Machine-learning estimates, not calculations

Crystal & Space group & Case & Functional & Remark & Result \\
\hline
wurtzite BeO & P63mc & Zn on Be's site next to interstitial Cu & surrogate HSE & - & pair binding energy for neutral pair from neutral constituents (positive means attraction) 0.9 eV \\
zinc-blende GaSb & F-43m & Br on Sb's site next to Si on Sb's site & surrogate HSE & shallow levels aren't counted & donor level (0/1+) above E$_v$ 0.55 eV \\
bixbyite diindium trioxide & Ia$\bar{3}$ & Li substitutional on In paired with a Sn substitutional on In & ML-estimated HSE & shallow levels aren't counted & donor level (0/1+) above E$_v$ 0.71 eV \\
α-aluminum(III) oxide & - & Mg substitutional on Al paired with the C interstitial & ML-HSE & shallow levels aren't counted & triple acceptor level (3-/2-) above E$_v$ 5.95 eV \\
MgO & Fm-3m & La on Mg's site next to Te on O's site & surrogate HSE & - & pair binding energy for neutral pair from neutral constituents (positive means attraction) 0.19 eV \\
wurtzite ZnO & P63mc & Ga on Zn's site next to interstitial Mn & ML-predicted HSE & - & pair binding energy for Fermi energy at the conduction band edge (positive means attraction) 0.09 eV \\
anatase titanium(IV) oxide & I4$_1$/amd & Lu substitutional on Ti paired with a Nb substitutional on Ti & ML-HSE & - & pair binding energy for (Lu$_{Ti}$-Nb$_{Ti}$)$^{••}$ from Lu$_{Ti}^{•}$ + Nb$_{Ti}^{•}$ (positive means attraction) -0.05 eV \\
wurtzite AlN & P63mc & C on Al's site next to interstitial Fe & surrogate HSE & shallow levels aren't counted & donor level (0/1+) above E$_v$ 3.57 eV \\
β-trisilicon tetranitride & P6$_3$/m & Cr interstitial paired with the Mn interstitial & ML-HSE & - & pair binding energy for (Cr$_{i}$-Mn$_{i}$)$^{•}$ from Cr$_{i}^{•}$ + Mn$_{i}^{×}$ (positive means attraction) 1.2 eV \\
carborundum & F$\bar{4}$3m & v$_{C}$-mediated Ni$_{C}$ diffusion, 3C, charge state 0 & estimated r²SCAN & - & migration barrier 5.04 eV \\
zinc telluride & - & P substitutional on Te paired with the Fe interstitial & ML-predicted HSE & - & pair binding energy for (P$_{Te}$-Fe$_{i}$)$^{•}$ from P$_{Te}$′ + Fe$_{i}^{••}$ (positive means attraction) 1.05 eV \\
wurtzite GaN & P63mc & interstitial F next to interstitial Ni & estimated HSE & shallow levels aren't counted & donor ionization energy (0/1+) 1.9 eV \\
alpha-quartz silicon(IV) oxide & P3$_2$21 & Nb substitutional on Si paired with a Sc substitutional on Si & ML-predicted HSE & - & pair binding energy for (Nb$_{Si}$-Sc$_{Si}$)$^{×}$ from Nb$_{Si}^{•}$ + Sc$_{Si}$′ (positive means attraction) 1.22 eV \\
wolfram & - & v$_{W}$-mediated N$_{W}$ diffusion & ML-estimated r²SCAN & - & migration barrier 1.83 eV \\
diamond (carbon) & - & Be substitutional paired with the Co interstitial & ML-predicted HSE & - & pair binding energy for neutral pair from neutral constituents (positive means attraction) 5.86 eV \\
monoclinic hafnium(IV) oxide & P2$_1$/c & As substitutional on O paired with an In substitutional on Hf & ML-estimated HSE & shallow levels aren't counted & transition level (2+/4+) above E$_v$ 1.95 eV \\
gallium monophosphide & - & Cd substitutional on Ga paired with the Cl interstitial & estimated HSE & - & pair binding energy for neutral pair from neutral constituents (positive means attraction) 1.71 eV \\
β-gallium sesquioxide & - & Al substitutional on Ga paired with a Fe substitutional on Ga & ML-predicted HSE & - & pair binding energy for (Al$_{Ga}$-Fe$_{Ga}$)$^{•}$ from Al$_{Ga}^{×}$ + Fe$_{Ga}^{•}$ (positive means attraction) 0.03 eV \\
gallium monoarsenide & - & Ba substitutional on Ga paired with a C substitutional on As & ML-estimated HSE & - & pair binding energy for (Ba$_{Ga}$-C$_{As}$)$^{×}$ from Ba$_{Ga}^{•}$ + C$_{As}$′ (positive means attraction) 0.82 eV \\
lanthanum sesquioxide & P$\bar{3}$m1 & v$_{La}$-mediated Li$_{La}$ diffusion, hexagonal, charge state -5 & ML-estimated HSE & - & migration barrier 1.07 eV \\
germanium & - & P substitutional paired with the Na interstitial & estimated HSE & shallow levels aren't counted & transition level (0/2+) above E$_v$ 0.52 eV \\
InGaZnO4 & P2/m & Si on Zn's site next to interstitial Li, an ordered alloy & surrogate HSE & - & pair binding energy for neutral pair from neutral constituents (positive means attraction) -0.64 eV \\
α-quartz germanium(IV) oxide & P3$_1$21 & S substitutional on O paired with the Cu interstitial & estimated HSE & - & pair binding energy for (S$_{O}$-Cu$_{i}$)$^{•••}$ from S$_{O}^{•}$ + Cu$_{i}^{••}$ (positive means attraction) -0.75 eV \\
tungstenite (tungsten(IV) sulfide) & P6$_3$/mmc & Ti substitutional on W paired with the F interstitial & estimated HSE & shallow levels aren't counted & double acceptor level (2-/1-) above E$_v$ 0.74 eV \\